Machine-learning estimates, not calculations

Calculations on the Cl-Si pair (ClN–SiGa) in GaN (gallium mononitride) with estimated HSE06 yield a binding energy (positive if they attract) (Fermi level at mid-gap) of -1.36 eV.